Machine-learning estimates, not calculations

According to ML-HSE06, a complex of aluminum replacing a cerium atom and a vacant cerium site in fluorite CeO2 (remark: shallow levels aren't counted) has an energy of the 0/-1 transition below the conduction band bottom of 2.41 eV.